# Surrogate-model predictions for real and hypothetical materials

We ran ML-r²SCAN+rVV10 with HSE06 band edges on Al2TiO5(010) grown on CaNb2O6(010) and found that its ΔE_c (Al2TiO5 relative to CaNb2O6) is -0.27 eV.
When AcOBr(001) grown on Sr2ZnN2(001) is calculated with ML-r²SCAN+rVV10 with HSE06 band edges, the ΔE_c (AcOBr relative to Sr2ZnN2) is -1.02 eV.
When R-3m LaCuO2(01-12) on Fm-3m BaSe(100) is calculated with ML-r²SCAN+rVV10 with HSE06 band edges, the ΔE_c (LaCuO2 relative to BaSe) is 0.51 eV.
When BaF2(111) grown on FeF2(001) is calculated with ML-r²SCAN+rVV10 with HSE06 band edges, the ΔE_c (BaF2 relative to FeF2) is 0.92 eV.
We ran ML-r²SCAN+rVV10 with HSE06 band edges on R-3m TlBiTe2(0001) on F-43m CdTe(111)A, fit 2 and found that its ΔE_c (TlBiTe2 relative to CdTe) is -0.78 eV.
We ran ML-r²SCAN+rVV10 with HSE06 band edges on CdSiAs2(110) grown on BaZrN2(001) and found that its ΔE_c (CdSiAs2 relative to BaZrN2) is -1.19 eV.
When CuGaSe2(110) grown on Sc2S3(001) is calculated with ML-r²SCAN+rVV10 with HSE06 band edges, the ΔE_c (CuGaSe2 relative to Sc2S3) is 0.31 eV.
When Cu2ZnGeSe4(101) grown on Al5C3N(0001) is calculated with ML-r²SCAN+rVV10 with HSE06 band edges, the ΔE_c (Cu2ZnGeSe4 relative to Al5C3N) is -1.37 eV.
We ran ML-r²SCAN+rVV10 with HSE06 band edges on Ga2AsP(100) [zincblende (110)] grown on Si(110), fit 2 and found that its ΔE_c (Ga2AsP relative to Si) is 0.54 eV.
When P42/nmc ZrO2(101) on I-42d CdGeAs2(100) is calculated with ML-r²SCAN+rVV10 with HSE06 band edges, the ΔE_c (ZrO2 relative to CdGeAs2) is 1.41 eV.
When I-42d CuAlSe2(101) on Cc Ga2Se3(010) is calculated with ML-r²SCAN+rVV10 with HSE06 band edges, the ΔE_c (CuAlSe2 relative to Ga2Se3) is 0.42 eV.
We ran ML-r²SCAN+rVV10 with HSE06 band edges on BiOI(001) grown on KO(111) and found that its ΔE_c (BiOI relative to KO) is -3.81 eV.
When K2Se(110) grown on Rb2TeCl6(100), fit 3 is calculated with ML-r²SCAN+rVV10 with HSE06 band edges, the ΔE_c (K2Se relative to Rb2TeCl6) is 1.32 eV.
We ran ML-r²SCAN+rVV10 with HSE06 band edges on BaZrO3(110) grown on NaCl(100) and found that its ΔE_c (BaZrO3 relative to NaCl) is -1.25 eV.
When Amm2 KNbO3(010) on I-4 Cu2ZnSnS4(001) is calculated with ML-r²SCAN+rVV10 with HSE06 band edges, the ΔE_c (KNbO3 relative to Cu2ZnSnS4) is -0.73 eV.
When cubic CdS(100) grown on AgBr(100) is calculated with ML-r²SCAN+rVV10 with HSE06 band edges, the ΔE_c (CdS relative to AgBr) is -0.40 eV.